Machine-learning estimates, not calculations

- Pnma TiSi(001) on P-3m1 CaMg2Bi2(0001): ML-estimated r2SCAN+rVV10 (remark: this method failed a lab check: work of separation) work of separation (WoS) 1.25 J m-2
- interface between Y(0001) and OsB₂(210): ML-estimated r2SCAN+rVV10 (remark: this method has passed no lab check, and failed one on pairs that react) interfacial cleavage energy 3.87 J m-2
- P-3m1 Ce2N2Se(01-11) on Fddd Ag2SO4(011): ML-estimated r2SCAN+rVV10 work of separation (WoS) 1.18 J m-2
- F-43m AlSb(110) on I-42m Cu2CdGeTe4(110): ML-estimated r2SCAN+rVV10 work of separation (WoS) 0.81 J m-2
- film of NbB(010) on V₃B₄(110): ML-estimated r2SCAN+rVV10 work of separation (WoS) 4.58 J m-2
- film of LiC(011) on PbS(110): ML-estimated r2SCAN+rVV10 work of separation (WoS) 0.5 J m-2
- film of Ir₄Si₅(10-1) on tetragonal HfO₂(101): ML-estimated r2SCAN+rVV10 (remark: this method failed a lab check: work of separation) work of separation (WoS) 1.43 J m-2
- film of LuPd(100) on Hf₃AlN(001): ML-estimated r2SCAN+rVV10 work of separation (WoS) 3.24 J m-2
- film of CrB(010) on Ba₂Nb₅O₉(001): ML-estimated r2SCAN+rVV10 work of separation (WoS) 4.23 J m-2
- film of PtCoO₂(0001) on SrSn(010): ML-estimated r2SCAN+rVV10 work of separation (WoS) 3.14 J m-2
- film of TbHg(100) on Y₂C₃(100): ML-estimated r2SCAN+rVV10 work of separation (WoS) 2.8 J m-2
- Pm-3m TiRu(111) on Pnma GaO2H(100): ML-estimated r2SCAN+rVV10 (remark: this method failed a lab check: work of separation) work of separation (WoS) 1.73 J m-2
- film of Pd₇Se₂(001) on PbI₂(0001) [4H polytype]: ML-estimated r2SCAN+rVV10 (remark: this method failed a lab check: work of separation) work of separation (WoS) 0.47 J m-2
- I41/a SrMoO4(001) on P21/m HfSe3(001): ML-estimated r2SCAN+rVV10 work of separation (WoS) 0.27 J m-2
- film of hexagonal C(0001) on DyH₂(111): ML-estimated r2SCAN+rVV10 work of separation (WoS) 0.75 J m-2
- interface between Pt(001) and C54-type TiSi₂(111): ML-estimated r2SCAN+rVV10 (remark: this method has passed no lab check, and failed one on pairs that react) interfacial cleavage energy 4.56 J m-2